As discussed, the ML-estimated band gap of Sr3Mo0.06W1.94N6 is 1.9 eV.
% WV$_{4}$Mn$_{6}$O$_{19}$: ML-estimated bulk modulus B = 100 GPa
Br0.1NiCl1.9 (P42/mnm) shows an ML-estimated static relative permittivity of around 5.8.
The accepted ML-estimated formation enthalpy of Mg$_{3}$Sr$_{2}$Cl$_{10}$ is -2.42 eV/atom.
Nominal ML-estimated E_g of InBa$_{2}$SbO$_{6}$: 2.42 electronvolts
"Rb$_{19}$Ga$_{4}$Hg$_{7}$H$_{19}$C$_{4}$Se$_{19}$","ML-estimated band-gap energy","2.30 eV"
The ML-estimated heat conductivity of hexagonal Sn$_{3}$BeZr$_{5}$ (P6$_{3}$/mcm) lies near 6.3 W/(m K).
Hi all, just a reminder that the ML-estimated Debye temperature of YbTePt is 148 K.
Typical value at room temperature, ML-estimated shear modulus of Mn$_{2}$CS: 57 GPa
Similarly, the ML-estimated formation enthalpy per atom of Sr$_{4}$Sb$_{3}$ is -1.19 eV atom⁻¹.
Nominal ML-estimated volume per atom of orthorhombic AgDyAs$_{2}$ (space group Pbcm): 20.3 Å³
Keep in mind that the ML-estimated thermionic work function of cubic Y$_{0.04}$Pr$_{0.96}$B$_{5.87}$ [Pm$\bar{3}$m] is 3.33 eV.
orthorhombic BeC$_{0.9}$Ba$_{0.1}$N$_{2}$ (Pmc2$_{1}$) is described by an ML-estimated band gap of 4.08 electronvolts.
> what's the room-temperature ML-estimated band-gap energy of DySbTe$_{4}$?
0.25 eV
LuH$_{3}$O$_{3}$ is characterized by a room-temperature ML-estimated linear thermal expansion coefficient of 3.9 10⁻⁶/K.
Exercise 4. Use the fact that the ML-estimated band gap energy of S$_{3}$Si$_{2}$Bi$_{4}$O$_{7}$ is 1.75 eV.